Neural-network predictions for real and hypothetical materials (not calculations)

When melt-quenched amorphous Ga–Ge–Zr–O (26.8 at.% Ga, 7.6 at.% Ge, 3.4 at.% Zr and 62.2 at.% O) is calculated with ML-r2SCAN+rVV10 (remark: a learned potential made the glass), the average cation coordination number is 4.76. We ran ML-r2SCAN+rVV10 on melt-quenched amorphous Al–Ti–Ga–O (13.1 at.% Al, 13.1 at.% Ti, 11.2 at.% Ga and 62.6 at.% O) (remark: a learned potential made the glass) and found that its average cation coordination number is 4.93. We ran ML-r2SCAN+rVV10 on amorphous Se73Pd27 oxide (remark: a learned potential made the glass) and found that its average cation coordination number is 4.28. When melt-quenched amorphous Hf–Ta–Zr–O (15.6 at.% Hf, 13.4 at.% Ta, 2.2 at.% Zr and 68.9 at.% O) is calculated with ML-r2SCAN+rVV10 (remark: a learned potential made the glass), the average cation coordination number is 6.17. We ran ML-r2SCAN+rVV10 on melt-quenched amorphous Si–Al–Hf–O (14.8 at.% Si, 11.3 at.% Al, 9.2 at.% Hf and 64.8 at.% O) (remark: a learned potential made the glass) and found that its average cation coordination number is 4.66. We ran ML-r2SCAN+rVV10 on melt-quenched amorphous Hf–Al–Sr–O (20.5 at.% Hf, 9.7 at.% Al, 7.1 at.% Sr and 62.7 at.% O) (remark: a learned potential made the glass) and found that its average cation coordination number is 5.91. We ran ML-r2SCAN+rVV10 on melt-quenched amorphous Si–Sr–Na–Hf–O (22.4 at.% Si, 9.2 at.% Sr, 7.2 at.% Na, 1.2 at.% Hf and 60 at.% O) (remark: a learned potential made the glass) and found that its average cation coordination number is 4.91. We ran ML-r2SCAN+rVV10 on amorphous W57Ba26Zr15Sc2 oxide (remark: a learned potential made the glass) and found that its average cation coordination number is 6.01.